| Compound | Symmetry | Method | Result |
|---|---|---|---|
| La$_2$Rh$_3$CuBi$_4$ | No. 115 | ML-r2SCAN+rVV10 | colour CIELAB (L*) 72.8 |
| Cu$_6$Au$_2$In | No. 12 | ML-r2SCAN | absorption of a small sphere in water (700 to 1350 nm) 1.94 μm²/μm³ |